Estimated by a model fitted to DFT

ML-estimated DFT-HSE06 predicts that K on Hf's site next to interstitial Cr in monoclinic HfO2 [P21/c] has a pairing energy (isolated defects minus complex) for neutral defects of 6.94 eV.
estimated DFT-HSE06 predicts that diffusion of the Lu<sub>C</sub>-V<sub>C</sub> complex in hexagonal C1 Si1 [P6<sub>3</sub>mc, #186] (4H, 2- charge state) has a migration barrier of 4.3 eV.